Compound; Functional; Remark; Work of adhesion (Wad) [J/m2]
2L black Si; ML-r2SCAN+rVV10; this method failed a lab check; 0.33
bilayer CrCu2Te4; ML-r2SCAN+rVV10; this method failed a lab check; 0.39